Surrogate-model predictions

- hafnium oxide (HfO₂) (Pca2₁), Ca–C defect pair (CaHf–CO): ML-HSE06 (remark: shallow levels aren't counted) (+/2+) thermodynamic transition level above the valence band edge 3.29 eV